{"compound": "largely disordered LuPt/amorphous SiO2 interface", "method": "ML-r2SCAN", "remark": "a learned potential made the glass; this method failed a lab check", "effective workfunction Φ_eff [eV]": 3.4}
{"compound": "Au3AgBa2", "space_group": "Fmmm, no. 69", "method": "ML-r2SCAN", "B0 [GPa]": 48}
{"compound": "Fe2MnO6", "space_group": "C2/m, no. 12", "method": "ML-r²SCAN+U+rVV10", "shear modulus [GPa]": 55}
{"compound": "CaTa2Se6", "space_group": "C2/m, no. 12", "method": "ML-HSE06", "estimated band gap Eg [eV]": 0.8}
{"compound": "Th5C4O", "space_group": "R-3m", "system": "(0001) surface", "method": "ML-RPBE", "N adsorption energy (RPBE) [eV]": -1.8}
{"compound": "NiGe in contact with 6H-SiC(0001)", "method": "ML-r²SCAN with HSE06 band edges", "remark": "this method failed a lab check", "φBn [eV]": 1.2}
{"compound": "tetragonal CdGeAs2(110)/tetragonal ZrO2(001)", "method": "ML-r²SCAN+rVV10 with HSE06 band edges", "valence band offset (CdGeAs2 relative to ZrO2) [eV]": 3.9}
{"compound": "amorphous Ti0.65Te0.35O2", "method": "ML-r²SCAN+rVV10", "remark": "a learned potential made the glass", "ρ [g cm⁻³]": 4.5}